Neural-network predictions for materials that may not exist:

When SnHfO₄ (space group Cmc2₁, orthorhombic) is calculated with ML-r²SCAN+rVV10 and r²SCAN, the total IR intensity is 5606 km/mol.
When Sr2MnO3 (space group Immm) is calculated with ML-r²SCANh, the maximum on-site magnetic moment is 4 μ_B.
We ran ML-r2SCAN meta-GGA on Sn₂Cu₂CrZnAlTi₈ (space group P-1, triclinic) and found that its solar-weighted absorptance of an optically thick sample is 44 %.
When VTaAg₆Te₈ (space group P-4m2, tetragonal) is calculated with ML-r²SCAN+rVV10, the K/G is 2.6.